Learned estimates of DFT results for known or invented materials.

Compound, Symmetry, Theory, Remark, Result
orthorhombic Zr3GeO8, #21, ML-DFT-r2SCAN, -, conduction-band effective mass 1.36 mₑ
Sr0.5Pb0.5TiO3–K0.5Ag0.5Ta0.75Sb0.25O3 heterointerface on a (001) K0.5Ag0.5Ta0.75Sb0.25O3 substrate, -, an ML model of a dielectric-dependent hybrid+SOC, this method failed a lab check, electron barrier from Sr0.5Pb0.5TiO3 into K0.5Ag0.5Ta0.75Sb0.25O3 0.20 eV